Estimates for ideal, clean interfaces

Task: estimate the ML-r2SCAN+rVV10 result for a body-centered cubic Na(110)/hexagonal LiPd(10-11) junction.
Answer: work of separation W_sep 1.02 J m⁻²

Task: estimate the ML-r2SCAN+rVV10 result for a cubic NbN(100)/orthorhombic Nb2C(100) junction.
Answer: work of separation W_sep 3.03 J m⁻²

Task: estimate the ML-r2SCAN+rVV10 result for the La2SiO5(100) (X1 oxyorthosilicate structure)/Hf(0001) interface (remark: this method failed a lab check: a work of adhesion's change between two substrates).
Answer: work of separation W_sep 1.56 J m⁻²

Task: estimate the ML-r2SCAN+rVV10 result for Fm-3m HfN(100) on R-3m Y2C(10-14).
Answer: work of separation W_sep 2.09 J m⁻²

Task: estimate the ML-r2SCAN+rVV10 result for a cubic Pd3Sn(110)/cubic BP(110) junction (remark: this method failed a lab check: work of separation).
Answer: work of separation W_sep 2.62 J m⁻²

Task: estimate the ML-r2SCAN+rVV10 result for a hexagonal NbN(10-11)/orthorhombic ZrSi(010) junction.
Answer: work of separation W_sep 3.37 J m⁻²

Q: What does ML-r2SCAN+rVV10 give for an orthorhombic BiVO4(010)/ε-ZnO2H2(001) junction?
A: The work of separation W_sep is 1.12 J m⁻².

Task: estimate the ML-r2SCAN+rVV10 result for a hexagonal Dy(0001)/hexagonal close-packed Lu(10-11) junction.
Answer: work of separation W_sep 2.36 J m⁻²

Q: What does ML-r2SCAN+rVV10 give for a CsCl-type TiRe(111)/hexagonal MgTe(10-10) junction (remark: this method failed a lab check: work of separation)?
A: The work of separation W_sep is 2.04 J m⁻².

Q: What does ML-r2SCAN+rVV10 give for a rhombohedral MgCN2(01-12)/orthorhombic SrCaSi(001) junction?
A: The work of separation W_sep is 0.67 J m⁻².

Q: What does ML-r2SCAN+rVV10 give for an orthorhombic CoB(210)/monoclinic HfSe3(001) junction (remark: this method failed a lab check: work of separation)?
A: The work of separation W_sep is 0.97 J m⁻².

Q: What does ML-r2SCAN+rVV10 give for an orthorhombic Ti3B4(001)/cubic La2Hf2O7(110) junction (remark: this method failed a lab check: work of separation)?
A: The work of separation W_sep is 0.92 J m⁻².

Task: estimate the ML-r2SCAN+rVV10 result for a NaCl-type ThSe(100)/cubic ZnAl2O4(100) junction (remark: this method failed a lab check: work of separation).
Answer: work of separation W_sep 2.77 J m⁻²

Task: estimate the ML-r2SCAN+rVV10 result for I41/a ZrGeO4(112) on I41/amd YPO4(100).
Answer: work of separation W_sep 1.86 J m⁻²

Q: What does ML-r2SCAN+rVV10 give for a rhombohedral SrSn2As2(0001)/cubic HfO2(111) junction (remark: this method failed a lab check: work of separation)?
A: The work of separation W_sep is 0.31 J m⁻².

Task: estimate the ML-r2SCAN+rVV10 result for I4/mcm Nb5Si3(100) on Pna21 CdP2(010) (remark: this method failed a lab check: work of separation).
Answer: work of separation W_sep 2.24 J m⁻²